ML estimates for possibly hypothetical materials (not simulated directly)

| Compound | Space group | Method | Plasma frequency [eV] |
|---|---|---|---|
| La6ZnBi4Sb2Au6 | Amm2, #38 | ML-r2SCAN+rVV10 | 1.67 |